MoSi₂(110) [I4/mmm]/Ti₅Al₂C₃(0001) [R3̄m] | ML-r2SCAN+rVV10 | contact potential difference Φ(MoSi₂) − Φ(Ti₅Al₂C₃): -0.62 eV
TaAs(001) [I4₁md]/TaSi₂(101̄0) [P6₄22] | ML-r2SCAN+rVV10 | contact potential difference Φ(TaAs) − Φ(TaSi₂): 0.29 eV
ThP(100) [Fm3̄m]/NbAs₂(101̄) [C2/m] | ML-r2SCAN+rVV10 | contact potential difference Φ(ThP) − Φ(NbAs₂): -2.24 eV
I4/mmm Pt2Si(101) on Fm-3m PtIn2(111) | ML-r2SCAN+rVV10 | contact potential difference Φ(Pt₂Si) − Φ(PtIn₂): 0.81 eV
ZrSi₂(010) [Cmcm]/SrTl(110) [Pm3̄m] | ML-r2SCAN+rVV10 | contact potential difference Φ(ZrSi₂) − Φ(SrTl): 1.84 eV
Zr(0001) [P6₃/mmc]/Co₂FeAl(110) [Fm3̄m] | ML-r2SCAN+rVV10 | contact potential difference Φ(Zr) − Φ(Co₂FeAl): -0.43 eV
Mo₂GaC(0001) [P6₃/mmc]/ScRh₃(111) [Pm3̄m] | ML-r2SCAN+rVV10 | contact potential difference Φ(Mo₂GaC) − Φ(ScRh₃): 0.35 eV
ScSe(100) [Fm3̄m]/NdSe(100) [Fm3̄m] | ML-r2SCAN+rVV10 | contact potential difference Φ(ScSe) − Φ(NdSe): 0.45 eV
Pd₅B₂(111̄) [C2/c]/Hf₃Te₂(001) [I4/mmm] | ML-r2SCAN+rVV10 | contact potential difference Φ(Pd₅B₂) − Φ(Hf₃Te₂): 0.66 eV
Ni₃Si(110) [Pm3̄m]/MgB₂(0001) [P6/mmm], coincidence cell 2 | ML-r2SCAN+rVV10 | contact potential difference Φ(Ni₃Si) − Φ(MgB₂): -1.37 eV
I-43d Y2C3(100) on Fd-3m PrPt2(100) | ML-r2SCAN+rVV10 | contact potential difference Φ(Y₂C₃) − Φ(PrPt₂): -0.95 eV
LaPt₂(111) [Fd3̄m]/RhSi(110) [P2₁3] | ML-r2SCAN+rVV10 | contact potential difference Φ(LaPt₂) − Φ(RhSi): -1.51 eV